Surrogate-model predictions

We ran surrogate HSE06 on the complex formed by the Co interstitial and a Sc dopant on a Si site in sinoite (Si2N2O) (remark: shallow levels aren't counted) and found that its (-1/-2) CTL above the VBM is 5.69 eV.

We ran ML-estimated HSE06 on Mn on Ti's site next to interstitial F in anatase TiO2 in I41/amd (remark: shallow levels aren't counted) and found that its (+2/+1) CTL above the VBM is 0.89 eV.

We ran ML-HSE06 on the complex formed by a Te dopant on an O site and a N dopant on an O site in quartz (SiO2) in P3221 (remark: shallow levels aren't counted) and found that its (+2/+1) CTL above the VBM is 1.16 eV.

We ran ML-predicted HSE06 on the complex formed by the vanadium interstitial and a Li dopant on a Ce site in fluorite CeO2 (remark: shallow levels aren't counted) and found that its (+3/+2) CTL above the VBM is 0.64 eV.

We ran ML-HSE06 on C on O's site next to Mo on Si's site in HfSiO4 in I41/amd (remark: shallow levels aren't counted) and found that its (+1/0) CTL above the VBM is 2.75 eV.

We ran surrogate HSE06 on B on Mg's site next to Ge on Mg's site in MgO in Fm-3m (remark: shallow levels aren't counted) and found that its (-1/-2) CTL above the VBM is 6.22 eV.

We ran ML-predicted HSE06 on the complex formed by a N dopant on an O site and a C dopant on an O site in cuprite (Cu2O) (remark: shallow levels aren't counted) and found that its (+1/0) CTL above the VBM is 0.54 eV.

We ran ML-HSE06 on interstitial Cl next to interstitial Cu in diamond cubic Si in Fd-3m (remark: shallow levels aren't counted) and found that its (+2/+1) CTL above the VBM is 0.47 eV.

When Cd on Ga's site next to Na on Ga's site in wurtzite GaN in P63mc is calculated with ML-estimated HSE06 (remark: shallow levels aren't counted), the (-1/-2) CTL above the VBM is 1.05 eV.

When interstitial Mn next to interstitial O in 3C-SiC in F-43m is calculated with estimated HSE06 (remark: shallow levels aren't counted), the (+2/+1) CTL above the VBM is 0.99 eV.

We ran surrogate HSE06 on the complex formed by a Re dopant on a Mo site and a Mg dopant on a Mo site in 2H-MoS2 (remark: shallow levels aren't counted) and found that its (-1/-2) CTL above the VBM is 0.9 eV.

We ran ML-predicted HSE06 on the complex formed by the H interstitial and a Cl dopant on an O site in theta-Al2O3 (remark: shallow levels aren't counted) and found that its (+2/0) CTL above the VBM is 3.75 eV.

When the complex formed by the Fe interstitial and a La dopant on an Al site in AlN is calculated with estimated HSE06 (remark: shallow levels aren't counted), the (+1/0) CTL above the VBM is 3.43 eV.

When the complex formed by the H interstitial and a C dopant on an O site in cubic Sc2O3 in Ia-3 is calculated with ML-estimated HSE06 (remark: shallow levels aren't counted), the (-1/-3) CTL above the VBM is 5.22 eV.

We ran surrogate HSE06 on the complex formed by a vacancy on the Zr sublattice and a Ge dopant on a Hf site in HfZrO4 in Pc (alloy in an ordered configuration) (remark: shallow levels aren't counted) and found that its (-1/-2) CTL above the VBM is 1.8 eV.

We ran ML-predicted HSE06 on the complex formed by a Cl dopant on a P site and an Al dopant on a Ga site in GaP (remark: shallow levels aren't counted) and found that its (+1/0) CTL above the VBM is 1.49 eV.